# Predictions of a model fitted to DFT for known or invented materials

[ML-r2SCAN+rVV10] SrCdMgP2 (#36), at 300 K: frequency below which phonons contribute 50% of κL = 43 1/cm
[ML-r²SCAN] LaMgPO (#166), at 300 K: frequency below which phonons contribute 50% of κL = 57 1/cm